crystal, symmetry, system, functional, remark, result
PdCs₂Br₂Cl₂, Pmm2, -, ML-r2SCAN+rVV10, -, effective mass of a hole (m*_h) 6.7 m0
InSe(0001) (P6̄m2) on tetragonal La₂Pd₂O₅(100), -, -, ML-r2SCAN+rVV10 with HSE06 band edges, -, valence-band edge of InSe above that of La₂Pd₂O₅ 0.12 eV
P₀.₉Sc₀.₁O₁.₅/4H-SiC interface, -, -, ML-r2SCAN with hybrid band edges, a learned potential made the glass; this method failed a lab check, electron injection barrier 4.19 eV
Sr8Ca24Ti3SnSb20, P4/mmm, -, ML-r2SCAN+rVV10, -, shear modulus G 28.1 GPa
ordered Ge₀.₉Si₀.₁, I4̄m2, substitutional copper on the germanium site, ML-DFT-HSE06, further charges may be stable, acceptor ionization energy (0/-) 0.00 eV
Mg₂BiYO₆, R3, -, ML-DFT-r2SCAN, -, predicted energy gap 2.43 eV
La₀.₈Ba₀.₂O₁.₄/4H-SiC interface, -, -, ML-r2SCAN with hybrid band edges, a learned potential made the glass; this method failed a lab check, electron injection barrier -0.12 eV
Cu₂SbTeSe₂, P2₁/m, -, ML-DFT-r2SCAN, -, ΔE_f -0.14 eV/atom
ZrO₂/WS₂ monolayer interface, -, -, ML-r2SCAN with hybrid band edges, a learned potential made the glass; this method failed a lab check, electron injection barrier 1.41 eV
BeLuRbF₆, P2₁/m, -, ML-DFT-r2SCAN, -, K_0 60 GPa
YCu2 on Ge(001), -, -, ML-DFT-r2SCAN, -, energy per unit interface area -0.77 J/m^2
Cs₂GeSb₂, Ibam, -, ML-r2SCAN+rVV10, -, conduction-band effective mass 1.15 m0
ZnTe₅, Cmmm, -, ML-r2SCAN+rVV10, -, predicted energy gap 0.00 eV
Sn₂TiO₄, P4₂/mbc, substitutional iodine on the oxygen site, ML-DFT-HSE06, further charges may be stable, trap level E_t − E_v (+/0) 1.41 eV
Ni₂Y₂Cs₄I₃, Pc, (011) surface, an ML model of the study of adsorption in HSE06+D4 (starting from r2SCAN's structures), -, ΔE_ads of H (HSE06-D4) -0.70 eV
ScLa₃O₆, R3̄, 300 K, ML-DFT-r2SCAN, -, phonon thermal conductivity of the isotopically pure crystal 5.6 W/(m·K)
Rh3Zn2In, P-3m1, -, ML-DFT-r2SCAN, -, ΔE_f -0.48 eV/atom
Ca5As2Te2, Cmce, -, ML-DFT-HSE06, -, predicted energy gap 1.85 eV
InY₅Te₄, I4/m, (110) surface, ML-r2SCAN+rVV10, -, electron work function 2.96 eV
Sb₂SiS₆, C2/c, temperature: 300, ML-r2SCAN+D3, -, r2SCAN-BTE orientationally averaged lattice thermal conductivity at 300 K in the isotopically pure limit 0.83 W/(m·K)
monolayer phosphorene on Cu(100), -, -, ML-r2SCAN+rVV10, -, work of separation without relaxation 1.61 J/m^2
Sc2Ti4Zn3N3, C2/c, "Zn and Ti on each other's sites, charge: 0", ML-DFT-r2SCAN, -, defect formation energy E_form of a closely spaced antisite pair 2.79 eV
ScAgCl₄, C2/m, -, ML-DFT-HSE06, -, predicted energy gap 3.26 eV
CsYSiS4, P21, -, ML-DFT-r2SCAN, -, predicted energy gap 3.31 eV